SrPdCu(103) surface (space group Imma, no. 74)
functional: ML-r²SCAN
specific surface energy: 0.78 J/m^2

I-42d SiO2(001) on Fd-3m MgAl2O4(100)
functional: ML-r2SCAN+rVV10 with HSE06 band edges
valence band offset of SiO2 with respect to MgAl2O4: -0.85 eV

Sc7Ga5Ge2Pd3 (space group P4/mmm, no. 123)
functional: ML-r²SCAN
plasma frequency: 2.56 eV

CaLaBiWO6 (space group Pc, no. 7), at 300 K
functional: ML-r2SCAN+U
κ_L (isotopically pure): 1.81 W/m·K

BaPd2S4 (space group P2_1/m, no. 11), F dopant on a S site
functional: ML-r2SCAN with HSE06 band edges
remark: further charges may be stable
charge-state transition level (-1/0) referenced to the VBM: 0.86 eV

Cu2MnSiTe4 (space group I-42m, no. 121)
functional: ML-QSGW
estimated electronic band gap: 1.88 eV

Zn3In5SiSb3Te4 (space group C2/c, no. 15)
functional: ML-r2SCAN+rVV10
B_0: 45.6 GPa

Sr3Mn2AlFeCl2O7 (space group I4/mmm, no. 139)
functional: ML-r2SCAN+U
CBM effective mass: 9.8 mₑ

ScTi2P3 (space group Immm, no. 71), neutral P vacancy, P-rich
functional: ML-r²SCAN
formation energy E_f: 3.03 eV

hexagonal CuScO2(10-10) covered by cubic BaF2(111)
functional: ML-r2SCAN+rVV10
remark: this method failed a lab check
ideal work of separation: 0.76 J/m^2

MnNb15O11 (space group P4/mmm, no. 123)
functional: ML-HSE
estimated electronic band gap: 0.00 eV

Hf5VSi4 (space group P4/m, no. 83)
functional: ML-r²SCAN
estimated electronic band gap: 0.00 eV

Na3BN2 (space group P4_2/mnm, no. 136)
functional: ML-r²SCAN
optical permittivity ε_opt: 3.08

Lu2AgMg (space group Fm-3m, no. 225)
functional: ML-GGA-PBEsol
B_0: 64 GPa

In0.625Ga0.375As0.9375P0.0625/ZnMgSe (50% Zn) heterojunction (substrate: GaAs(001))
functional: ML-HSE06+SOC
remark: this method failed a lab check
conduction band offset of Zn0.5Mg0.5Se with respect to In0.625Ga0.375As0.9375P0.0625: 0.73 eV

Ba3Sr3Cu4NiIr(051) surface (space group Amm2, no. 38)
functional: ML-r²SCAN
workfunction: 2.41 eV

KYS2 (space group R-3m, no. 166), at 300 K
functional: ML-r2SCAN+rVV10
κ_L (isotopically pure): 5.9 W/m·K

4H-SiC(000-1) covered by NiAs
functional: ML-r²SCAN
specific interface energy γ_i: 1.47 J/m^2

CsGa3(SeO3)2Cl6 (space group P6_3mc, no. 186), at 300 K
functional: ML-r²SCAN
κ_L (isotopically pure): 0.78 W/m·K

a-Y0.7Ga0.3O1.5–MoSe2 monolayer interface
functional: ML-r2SCAN with hybrid band edges
remark: a learned potential made the glass; this method failed a lab check
conduction band discontinuity (Y0.7Ga0.3O1.5 relative to MoSe2): 2.37 eV

N2MoTi (space group P4/mmm)
functional: ML-r²SCAN
estimated electronic band gap: 0.00 eV

Y12Sc4C3Se12N (space group Pmmn, no. 59)
functional: ML-r²SCAN
plasma frequency: 2.49 eV

CaHfO3/PbTi0.75Ge0.25O3 heterojunction (substrate: BaTiO3(001))
functional: an ML model of a dielectric-dependent hybrid+SOC
remark: this method failed a lab check
conduction band offset of PbTi0.75Ge0.25O3 with respect to CaHfO3: -2.74 eV

monolayer PdSe2 on NbS2
functional: ML-r2SCAN+rVV10 with HSE06 band edges
remark: this method failed a lab check
n-type barrier height: 1.81 eV